Estimates, from a fitted model

# ML-estimated thermal conductivity [W/(m K)]; ML-estimated Hill shear modulus [gigapascals]; ML-estimated characteristic Debye temperature [K]; ML-estimated bulk modulus B [GPa]
Sn0.9Si0.1O2 (P42/mnm) is 45.1 106 577 220
CdIn0.8Fe1.2O4 is 6.6 54 418 170
BaSnAs2 is 1.67 21.0 212 43
Ta6GaP5O29 is 3.20 56 436 110
SmAlAs2 is 3.71 40.7 307 77
Ga2Co is 34.8 70 411 130
BiAs2PS7 is 0.83 14.0 207 23
Zn2.5Fe0.3Si0.5P0.7 (P6/mmm) is 6.1 44.4 340 90
CrSiO3 is 4.89 63 584 100
SrMn2Fe(PO4)3 is 3.05 50.0 508 100
Dy3Hf3O15SbSe is 1.71 60 391 150
Cu3SnP7 is 3.26 48.7 387 79
AlAs2Rb3 is 0.89 7.9 156 19
Mg2.88Y1.12Bi3 is 3.07 25.5 214 42
Er3PbI11 is 0.470 7.5 110 14
Sc2Ge2O7 is 7.2 66 564 160
CuFI is 1.76 12.8 178 31
As2Pb2O7 is 1.85 29.7 274 71
Y8Te is 3.96 28.1 235 45
Sr2As7Co12 is 1.99 61 347 130
NaCl2I is 0.84 4.36 137 12
Ba6FeTe2 is 0.58 11.1 132 21
TiFeP is 9.7 114 541 180
FeCuSn is 18.5 46.2 299 100